Surrogate-model predictions

According to ML-r2SCAN+rVV10, Pnma SrHfO3(001) on I4/mmm Bi2O2Se(103) has a work of separation of 1.31 J m-2.
According to ML-r2SCAN+rVV10, face-centered cubic Ag (111) grown on cubic CuI (111)B (remark: this method failed a lab check: work of separation) has a work of separation of 0.57 J m-2.
According to ML-r2SCAN+rVV10, Cmcm CaTi2O4(001) on P63/mmc Ru(10-10) has a work of separation of 2.54 J m-2.
According to ML-r2SCAN+rVV10, orthorhombic BaAg2 (112) grown on rhombohedral Y2C (0001) has a work of separation of 1.58 J m-2.
According to ML-r2SCAN+rVV10, tetragonal MoO2 (001) grown on rhombohedral Fe2O3 (10-11) (remark: this method failed a lab check: work of separation) has a work of separation of 2.12 J m-2.
According to ML-r2SCAN+rVV10, Fd-3m LaPt2(110) on I4/mmm TiH2(112) has a work of separation of 2.39 J m-2.
According to ML-r2SCAN+rVV10, Fm-3m PtSn2(110) on Pm-3m Cu3Au(111) has a work of separation of 2.05 J m-2.
According to ML-r2SCAN+rVV10, F-43m ScNiBi(110) on Imma Zn2SnO4(010) [spinel (110)] has a work of separation of 2.61 J m-2.
At the ML-r2SCAN+rVV10 level, P-3m1 PdTe2(0001) on Pmn21 Cu2ZnSiS4(010) (remark: this method failed a lab check: work of separation) shows a work of separation of 0.38 J m-2.
At the ML-r2SCAN+rVV10 level, rhombohedral Ni3S2 (21-31) grown on D88 Ti5Si3 (10-10) shows a work of separation of 3.47 J m-2.
At the ML-r2SCAN+rVV10 level, cubic NbO (110) grown on cubic BaNbO3 (110) shows a work of separation of 2.44 J m-2.
At the ML-r2SCAN+rVV10 level, orthorhombic Nb2C (100) grown on cubic BaTe (100) (remark: this method failed a lab check: work of separation) shows a work of separation of 1.58 J m-2.
At the ML-r2SCAN+rVV10 level, cubic RuAl (100) grown on layered LiNbO2 (0001) (remark: this method failed a lab check: work of separation) shows a work of separation of 1.4 J m-2.
According to ML-r2SCAN+rVV10, tetragonal Mo2B (101) grown on α2-Ti3Al (10-10) has a work of separation of 4.84 J m-2.
At the ML-r2SCAN+rVV10 level, I41/amd Zr9S2(001) on Pbca HfO2(001) (remark: this method failed a lab check: work of separation) shows a work of separation of 2.56 J m-2.
At the ML-r2SCAN+rVV10 level, P63/mmc InSe(0001) on Cmc21 Cs2Se3(110) shows a work of separation of 0.23 J m-2.
At the ML-r2SCAN+rVV10 level, C2/m BaBiO3(111) on F-43m CdSe(110) shows a work of separation of 0.83 J m-2.
According to ML-r2SCAN+rVV10, C2/m Al2O3(100) on Fm-3m LiH(100) has a work of separation of 1.26 J m-2.
At the ML-r2SCAN+rVV10 level, a Pt (111)/Mo-terminated Mo3Si (001) stack (remark: this method has passed no lab check, and failed one on pairs that react) shows a work of separation of 4.55 J m-2.
According to ML-r2SCAN+rVV10, P213 RuSi(100) on P-3m1 Rb2PtC2(10-10) has a work of separation of 0.57 J m-2.
At the ML-r2SCAN+rVV10 level, Im-3m Ta(111) on I4/mmm In(110) shows a work of separation of 3.03 J m-2.
At the ML-r2SCAN+rVV10 level, cubic MgPd (110) grown on hexagonal Nb2AlC (0001) shows a work of separation of 3.47 J m-2.
According to ML-r2SCAN+rVV10, α-W (110) grown on orthorhombic CsS (101) (remark: this method failed a lab check: work of separation) has a work of separation of 0.41 J m-2.
At the ML-r2SCAN+rVV10 level, hexagonal MgB2 (10-11) grown on fcc Rh (100) shows a work of separation of 4.27 J m-2.
According to ML-r2SCAN+rVV10, hexagonal Ru (10-10) grown on orthorhombic YCuS2 (100) (remark: this method failed a lab check: work of separation) has a work of separation of 1.93 J m-2.
According to ML-r2SCAN+rVV10, Fm-3m PrH2(110) on Im-3m Ta(111) has a work of separation of 2.5 J m-2.
According to ML-r2SCAN+rVV10, hexagonal NbN (10-12) grown on zircon-type HfSiO4 (110) (remark: this method failed a lab check: work of separation) has a work of separation of 2.22 J m-2.
According to ML-r2SCAN+rVV10, rhombohedral Ba3As2O8 (01-12) grown on cubic MgAl2O4 (100) has a work of separation of 1.22 J m-2.
At the ML-r2SCAN+rVV10 level, cubic BP (100) grown on tetragonal SnO2 (100) shows a work of separation of 2.06 J m-2.
According to ML-r2SCAN+rVV10, Fm-3m TiN(100) on Ia-3d Gd3Ga5O12(110) (remark: this method failed a lab check: work of separation) has a work of separation of 1.69 J m-2.
According to ML-r2SCAN+rVV10, cubic Ir (100) grown on fcc Pt (111) has a work of separation of 4.96 J m-2.
According to ML-r2SCAN+rVV10, bcc Cr (111) grown on hexagonal AuSn (0001) has a work of separation of 3.92 J m-2.